formula; symmetry; theory; conduction spin splitting coefficient α [eV Å]
SrTl2S4; Aea2; ML-r2SCAN + SOC; 0.1313